crystal	symmetry	case	functional	remark	result
amorphous Ge–Si–Se (8 at.% Ge, 9 at.% Si and 83 at.% Se)	-	-	ML-r²SCAN+rVV10	a learned potential made the glass	volumetric mass density 3.95 g/cc
Sr$_2$TiSnSi$_2$O$_{10}$	No. 2	Li replacing Sr	ML-DD-RSH-CAM	further charges may be stable	(0/-) level relative to the valence band maximum 2.41 eV
La$_3$Pd$_4$Rh$_4$	No. 71	Pd/Rh site exchange, charge: 0	ML-r²SCAN	-	defect formation energy E$_{form}$ of a closely spaced antisite pair -0.08 eV
ThH2Br	R-3m	-	ML-r²SCAN+rVV10	-	E$_{form}$ -1.06 eV/atom